A fitted model's guesses for real and hypothetical materials

ZnRhF5 in C2/c, No. 15, (110)-oriented surface, from the bulk band edges by ML-HSE -> ionization potential 9.09 eV
Fe2S3 in R-3c, No. 167 by ML-HSE -> estimated E_gap 0.98 eV
film of tetragonal Ti5Si4 (100) on tetragonal ZnF2 (101) by ML-r²SCAN+rVV10 with HSE06 band edges (remark: this method failed a lab check) -> electron injection barrier 1.18 eV
Hf3P6Se7S14 in P-1, No. 2 by ML-r²SCAN+rVV10 -> bulk modulus B 16.3 GPa
Mn2In2O7 in Fd-3m, No. 227, (110)-oriented surface, from the bulk band edges by ML-r²SCAN+U -> ionization potential 6.34 eV
CaZrO3/K0.5Na0.5Ta0.25Nb0.75O3 on LSAT(001) by an ML model of a dielectric-dependent hybrid + SOC (remark: this method failed a lab check) -> valence band step from K0.5Na0.5Ta0.25Nb0.75O3 to CaZrO3 -0.23 eV
Al4Sb2Te2Se in Cc, No. 9, antimony vacancy defect (VSb) by ML-HSE (remark: further charges may be stable) -> ε(+1/0) − Ev 0.77 eV
Mg3HfZn4 in I4/mmm by ML-HSE -> estimated E_gap 0.00 eV